Output of a DFT surrogate for known or invented materials (not calculations).

Formula, Space group, Method, Remark, Estimated slope of Eg versus the natural logarithm of volume [eV]
TaMo2Te6, #156, ML-r2SCAN+rVV10, -, 0.9
C6Li10CuN8O6, #2, ML-r2SCAN+rVV10, -, 0.0
Tm2MoO3(WO3)3, P-1, ML-DFT (r2SCAN), 4f levels left out, 0.7
SnTiO4, #109, ML-r2SCAN+U, -, -2.5